# Approximate values from a learned model (not simulated directly)

## tetragonal Li2CdHfS4 (space group I-4m2, #119)
ML-r2SCAN results
hole effective mass along the c axis: 1.58 m_e

## Ge5Au4Ga (space group P-1)
ML-r2SCAN results
Debye characteristic temperature: 176 K

## rhombohedral Pb6Ti2Te (space group R-3m, #166)
ML-r2SCAN results
ρλ product along the best axis: 21.0 ×10⁻¹⁶ Ω m²

## tetragonal CaCo4Zn6 (space group I-42m, #121)
ML-r2SCAN results
E(lowest non-FM order) − E(FM): 12 meV per magnetic atom